Within ML-r2SCAN with HSE06's shift, La$_{0.49}$Sc$_{0.22}$Ti$_{0.15}$Zr$_{0.14}$O$_{1.645}$ glass (remark: a learned potential made the glass; this method failed a lab check) is found to have a predicted Tauc-plot optical bandgap of 4.72 eV. The (11-20) face of ScSr$_{4}$HO$_{5}$ in R-3m, #166 (from the bulk band edges) was studied in ML-DFT-HSE06, where its VBM depth below vacuum equals 4.14 eV. A F dopant on an O site in lithium aluminum oxide Li$_{5}$AlO$_{4}$ in Pbca, #61 was studied in ML-r2SCAN with HSE06 band edges (remark: further charges may be stable), where its (0/−) acceptor level above the valence band equals 5.92 eV. Within ML-DFT-r2SCAN, Ca$_{0.82}$P$_{0.18}$ glass (remark: a learned potential made the glass; the modulus is about 15% above a fully relaxed glass's) is found to have a tensile modulus of 24.1 GPa. the La-Ir-Co compound La$_{4}$Ir$_{9}$Co$_{2}$ in P-3m1, #164 was studied in ML-r2SCAN+rVV10, where its predicted bandgap energy equals 0.00 eV. Li$_{0.67}$Hf$_{0.33}$O$_{0.995}$ glass was studied in ML-r2SCAN+rVV10 (remark: a learned potential made the glass), where its tensile modulus equals 99 GPa. CaB$_{2}$C$_{16}$ in Cmmm, #65 was studied in ML-DFT-r2SCAN, where its predicted bandgap energy equals 0.00 eV. V$_{3}$O$_{4}$F$_{2}$ in Pmn2$_{1}$, #31 was studied in ML-DFT-HSE06, where its high-frequency relative permittivity equals 6.20. The (101) face of Ga-W-Cd-Sn compound Ga$_{2}$W$_{3}$Cd$_{2}$Sn$_{2}$ in Pnma, #62 was studied in ML-DFT-r2SCAN, where its surface formation energy equals 1.08 J m⁻². Within ML-r2SCAN+rVV10 with HSE06 band edges, a Ni$_{3}$B(001)/Ag$_{2}$BaSnS$_{4}$(010) stack (remark: this method failed a lab check) is found to have a Φ$_{Bn}$ of 1.04 eV. The (10-2) face of clinokurchatovite (MgCaB$_{2}$O$_{5}$) (from the bulk band edges) was studied in ML-DFT-HSE06, where its VBM depth below vacuum equals 7.34 eV. AlSb(110) covered by Nb$_{6}$C$_{5}$ was studied in ML-DFT-r2SCAN, where its energy per unit interface area equals 1.33 J m⁻². Within ML-DFT-r2SCAN, oxygen in aluminum at 800 K is found to have a free energy of grain boundary segregation of -0.30 eV. Na2SnIr2S6 in C2/m was studied in ML-DFT-r2SCAN, where its ion-clamped dielectric constant (r²SCAN) equals 7.47. Ta$_{0.39}$Ca$_{0.38}$P$_{0.23}$O$_{1.93}$ glass was studied in ML-r2SCAN+rVV10 (remark: a learned potential made the glass), where its tensile modulus equals 70 GPa. Within ML-DFT-r2SCAN, the (11-1) face of Al$_{2}$CaSiO$_{6}$ in C2/c, #15 is found to have a VBM depth below vacuum of 6.81 eV. Within ML-r2SCAN+rVV10, Hg$_{2}$GeSiAs$_{4}$ in I-4, #82 (remark: without LO-TO splitting) is found to have a highest Γ-point phonon frequency of 377 cm^-1. Within ML-DFT-HSE06, Te$_{3}$MoO$_{8}$ in P-1, #2 is found to have a high-frequency relative permittivity of 4.77. Within ML-DFT-r2SCAN, the strontium nickel nitride Sr$_{2}$Ni$_{3}$N$_{2}$ in Cmce, #64 is found to have a compression modulus of 91 GPa. The (01-1) face of Pt$_{16}$Se$_{4}$S$_{9}$O$_{3}$ in P-1, #2 (from the bulk band edges) was studied in ML-DFT-HSE06, where its VBM depth below vacuum equals 6.08 eV. GaN covered by a-Sc$_{2}$Zr$_{2}$O$_{7}$ was studied in ML-r2SCAN with hybrid band edges (remark: a learned potential made the glass; this method failed a lab check), where its conduction band discontinuity (Sc$_{2}$Zr$_{2}$O$_{7}$ relative to GaN) equals 1.51 eV. Within an ML model of the study of adsorption in HSE06+D4 (starting from r2SCAN's structures), the (001) face of Rh-Cu-Pd compound Rh$_{2}$CuPd in P4/mmm, #123 is found to have an energy change on oxygen adsorption using the HSE06 hybrid functional with Grimme's D4 dispersion of 0.67 eV. the lithium indium sulfide LiInS$_{2}$ in Fddd, #70 was studied in ML-DFT-r2SCAN, where its average LTC at 300 K excluding isotope scattering, from r2SCAN Boltzmann transport calculations equals 1.68 W m-1 K-1. the barium vanadium oxide Ba$_{2}$V$_{2}$O$_{7}$ in C2/m, #12 was studied in ML-r2SCAN+U and HSE06, where its high-frequency relative permittivity equals 3.09. Within ML-r2SCAN with HSE06 band edges, RhSn on InAlAs2(001) (remark: this method failed a lab check) is found to have a Φ$_{Bn}$ of 0.59 eV. Within ML-r2SCAN+rVV10, the manganese calcium selenide MnCa$_{2}$Se$_{3}$ in Pnma, #62 is found to have a m$_{e}$* of 0.70 mₑ. the In$_{0.1875}$Al$_{0.625}$Ga$_{0.1875}$As$_{0.375}$P$_{0.625}$/In$_{0.3125}$Al$_{0.6875}$As$_{0.875}$P$_{0.125}$ interface, strained to In$_{0.375}$Ga$_{0.625}$As (001) was studied in ML-HSE06 + SOC (remark: this method failed a lab check), where its conduction-band edge of In$_{0.3125}$Al$_{0.6875}$As$_{0.875}$P$_{0.125}$ above that of In$_{0.1875}$Al$_{0.625}$Ga$_{0.1875}$As$_{0.375}$P$_{0.625}$ equals 0.27 eV. a Ni$_{3}$Se$_{2}$(10-11)/Ag$_{2}$O$_{3}$(010) stack was studied in ML-r2SCAN+rVV10 with HSE06 band edges (remark: this method failed a lab check), where its Φ$_{Bn}$ equals 0.32 eV. Within ML-DFT-HSE06, Ti4H6S4O2 in P21/c is found to have a predicted bandgap energy of 0.59 eV. CdS(0001) covered by Ca was studied in ML-DFT-r2SCAN, where its energy per unit interface area equals -5.27 J m⁻². amorphous Zr94Cu6 oxynitride with 35% N was studied in ML-r2SCAN+rVV10 (remark: a learned potential made the glass), where its formation energy relative to the pure elements equals -2.84 eV/atom. Within ML-r2SCAN+rVV10, P2/c MgWO4(010) on Pbca HfO2(010) (remark: this method failed a lab check) is found to have a work of separation W$_{sep}$ of 2.16 J m⁻².